Estimates for ideal, clean interfaces

RhSi(111) deposited on Tm2O2S(0001) was studied in ML-r²SCAN+rVV10 (remark: this method failed a lab check: work of separation), where its W_sep equals 1.8 J/m^2.
Within ML-r²SCAN+rVV10, Rb2O(110) deposited on CaZnF4(101) is found to have a W_sep of 1.2 J/m^2.
Cd2GeAs4(100) deposited on RbSmO2(0001) was studied in ML-r²SCAN+rVV10, where its W_sep equals 0.4 J/m^2.
NiB(010) deposited on AlSb(111)A was studied in ML-r²SCAN+rVV10 (remark: this method failed a lab check: work of separation), where its W_sep equals 1.4 J/m^2.
Within ML-r²SCAN+rVV10, P63mc AlN(10-10) on Pnma Ca2Ge(001) is found to have a W_sep of 1.8 J/m^2.
Within ML-r²SCAN+rVV10, YRh2(110) deposited on Ta4AlC3(0001) is found to have a W_sep of 4.6 J/m^2.
NbIr(100) deposited on ZnF2(100) was studied in ML-r²SCAN+rVV10 (remark: this method failed a lab check: work of separation), where its W_sep equals 2.2 J/m^2.
tetragonal MoO2(100) deposited on InS(010) was studied in ML-r²SCAN+rVV10 (remark: this method failed a lab check: work of separation), where its W_sep equals 0.2 J/m^2.
Within ML-r²SCAN+rVV10, Sn(100) deposited on Nb2Se3(10-1) is found to have a W_sep of 0.5 J/m^2.
Within ML-r²SCAN+rVV10, PdSe2(001) deposited on ZnTe(110) is found to have a W_sep of 0.2 J/m^2.
P-3m1 MgBr2(0001) on Cmcm La3TaO7(110) was studied in ML-r²SCAN+rVV10, where its W_sep equals 0.3 J/m^2.
P63/mmc LaSeF(0001) on Fm-3m BaF2(111) was studied in ML-r²SCAN+rVV10, where its W_sep equals 0.9 J/m^2.
Ni3Si(110) deposited on TaGe2(0001) was studied in ML-r²SCAN+rVV10, where its W_sep equals 4.3 J/m^2.
Within ML-r²SCAN+rVV10, monoclinic HfZrO4(001) [ferroelectric hafnia (100)] deposited on TeO3(01-12) is found to have a W_sep of 3 J/m^2.
Within ML-r²SCAN+rVV10, Ga(010) on YAlO3(100) (orthorhombic perovskite structure) (remark: this method failed a lab check: a work of adhesion's change between two substrates) is found to have a W_sep of 0.9 J/m^2.
Within ML-r²SCAN+rVV10, Nb3Sn(100) deposited on Ag(100) is found to have a W_sep of 2.6 J/m^2.